Machine-learning estimates, not calculations

TlBiS2(10-11)/RbLaS2(10-11) junction by estimated r²SCAN+rVV10 => interface separation energy 0.83 J m⁻²
ScSe(100)/CoB(210) junction by estimated r²SCAN+rVV10 => interface separation energy 2.4 J m⁻²